Surrogate-model predictions

P4_2/mnm MgF2 (110)/P3_121 Te (10-10) / ML-r2SCAN+rVV10 / interface separation energy: 0.22 J m⁻²
Fm-3m NaF (100)/I4_1/a CaZnF4 (001) / ML-r2SCAN+rVV10 / interface separation energy: 0.56 J m⁻²
P6_3/mmc Ru (10-10)/I4_1/amd NbBO4 (110) / ML-r2SCAN+rVV10 (remark: this method failed a lab check: work of separation) / interface separation energy: 2.03 J m⁻²
P4/nmm BaHCl (001)/Fm-3m MgO (100) / ML-r2SCAN+rVV10 / interface separation energy: 0.32 J m⁻²
Fm-3m TbTe (100)/Pm-3m CoAl (100) / ML-r2SCAN+rVV10 / interface separation energy: 2.86 J m⁻²
I4/mcm W2B(101) on R-3m RbLaS2(10-14) / ML-r2SCAN+rVV10 (remark: this method failed a lab check: work of separation) / interface separation energy: 1.35 J m⁻²
Pm-3m TmAu (110)/Fm-3m Co2MnGa (111) / ML-r2SCAN+rVV10 / interface separation energy: 3.42 J m⁻²
Fm-3m Co2MnAl (100)/Fm-3m CeO2 (111) / ML-r2SCAN+rVV10 (remark: this method failed a lab check: work of separation) / interface separation energy: 2.38 J m⁻²
Cmmm Ta5B6 (010)/P-3m1 NiTe2 (0001) / ML-r2SCAN+rVV10 / interface separation energy: 1.82 J m⁻²
Fm-3m VH2 (110)/R-3m Sr3P2O8 (01-12) / ML-r2SCAN+rVV10 (remark: this method failed a lab check: work of separation) / interface separation energy: 1.21 J m⁻²
Pm-3m Ti3InN (111)/Im-3m Na (100) / ML-r2SCAN+rVV10 / interface separation energy: 1.14 J m⁻²
P6_3/mmc Zn (0001)/P-3m1 PtTe2 (0001) / ML-r2SCAN+rVV10 / interface separation energy: 0.62 J m⁻²
Fm-3m Pt (111)/Pm-3m Ca3BiN (110) / ML-r2SCAN+rVV10 (remark: this method failed a lab check: work of separation) / interface separation energy: 1.78 J m⁻²
P42/nmc HfO2(001) on I-42m NiSi3P4(100) / ML-r2SCAN+rVV10 / interface separation energy: 1.14 J m⁻²
P4/mmm TiAl (001)/Pa-3 RuS2 (100) / ML-r2SCAN+rVV10 (remark: this method failed a lab check: work of separation) / interface separation energy: 4.58 J m⁻²
Cmmm Ta5B6(010) on Pnma Sr2Ge(100) / ML-r2SCAN+rVV10 (remark: this method failed a lab check: work of separation) / interface separation energy: 1.72 J m⁻²